Machine-learning estimates, not calculations

With ML-predicted HSE06, we obtain for the 1NN complex of the W_Hf substitutional defect with substitutional C on the Hf site in o-HfO2 in Pca21 (remark: shallow levels aren't counted) a +3/+2 ionization level above the VBM of 0.61 eV.
Calculations on iron at an aluminum site paired with a vacancy on the aluminum site in alpha-Al2O3 with surrogate HSE06 (remark: shallow levels aren't counted) yield a ε(-2/-3) referenced to the valence band edge of 2.51 eV.
With ML-predicted HSE06, we obtain for the F_Ge substitutional defect and the Al_Ge substitutional defect side by side in diamond-cubic Ge in Fd-3m (remark: shallow levels aren't counted) a +2/+1 level relative to the VBM of 0.23 eV.
Calculations on a complex of As replacing a Zr atom and Ba on the Zr site in monoclinic ZrO2 in P21/c with ML-predicted HSE06 (remark: shallow levels aren't counted) yield a E(-3/-5) − E_VBM of 5.02 eV.
With surrogate HSE06, we obtain for a complex of gallium replacing a molybdenum atom and antimony on the molybdenum site in molybdenite (MoS2) in P63/mmc (remark: shallow levels aren't counted) a 0/-1 thermodynamic level (from VBM) of 0.1 eV.
With surrogate DFT-HSE06, we obtain for substitutional Si on the In site paired with vanadium at an interstitial site in zinc-blende indium phosphide in #216 (remark: shallow levels aren't counted) a transition level above valence band (+3/+2) of 0.39 eV.
With ML-HSE06, we obtain for C at a Mg site paired with an extra, interstitial N atom in MgO in Fm-3m (remark: shallow levels aren't counted) a transition level above valence band (+4/+3) of 0.42 eV.
With ML-estimated HSE06, we obtain for the Cu_i-Na_i pair in quartz-type GeO2 (remark: shallow levels aren't counted) a (+3/+2) level measured from the valence band maximum of 0.7 eV.
Calculations on a nearest-neighbor pair of an extra, interstitial K atom and an extra, interstitial Cu atom in quartz (SiO2) in P3221 with ML-predicted HSE06 (remark: shallow levels aren't counted) yield a transition level above valence band (+2/0) of 4.43 eV.
Calculations on a nearest-neighbor pair of fluorine in place of one carbon atom and barium in place of one carbon atom in 4H-SiC with ML-estimated HSE06 (remark: shallow levels aren't counted) yield a ε(+1/0) − E_V of 1.9 eV.
With ML-predicted HSE06, we obtain for a nearest-neighbor pair of a Cu atom at an interstitial site and a vacancy on the C site in C in Fd-3m (remark: shallow levels aren't counted) a (0/-1) level measured from the valence band maximum of 2.45 eV.
With ML-predicted HSE06, we obtain for a complex of C on the N sublattice and Mg at a site normally held by B at nearest-neighbour separation in c-BN (remark: shallow levels aren't counted) a location of ε(+1/0) above the valence band edge of 0.43 eV.
Calculations on a Zr vacancy beside Ag replacing a Zr atom in HfZrO4 in Pc (an ordered alloy) with estimated HSE06 (remark: shallow levels aren't counted) yield a transition level above valence band (-3/-4) of 2.23 eV.
Calculations on As replacing an O atom paired with interstitial K in wurtzite ZnO with ML-estimated HSE06 (remark: shallow levels aren't counted) yield a ε(+1/0) above the valence band maximum of 1.09 eV.
Calculations on the Ga_i defect immediately neighbouring the C-on-Ga substitution in wurtzite GaN with estimated HSE06 (remark: shallow levels aren't counted) yield a transition level above valence band (+4/+2) of 0.95 eV.
With ML-HSE06, we obtain for a complex of Nb at a Zn site and a Zn atom occupying a Ga site in InGaZnO4 in P2/m (an ordered alloy) (remark: shallow levels aren't counted) an energy of the +1/0 transition above the valence band top of 2.94 eV.